A fitted model's guesses for possibly hypothetical materials

Task: estimate the ML-DFT (r2SCAN) result for a neutral O vacancy in ZnMn3O6 in Cmmm (O-rich).
Answer: defect formation enthalpy ΔHf 3.10 eV

Q: What does ML-DFT (PBEsol) give for Co4 Ga1 Hf1 N3 in R3m, no. 160?
A: The estimated electronic band gap is 0.00 eV.

Q: What does ML-r2SCAN+rVV10 give for Ge3 Li1 Na3 S11 Se3 in Cm, no. 8?
A: The hole effective mass is 2.68 mₑ.

Task: estimate the ML-r2SCAN+rVV10 result for the (001) face of Ag2 Be1 S4 Sn1 in I-42m, no. 121.
Answer: valence band maximum below the vacuum level 4.99 eV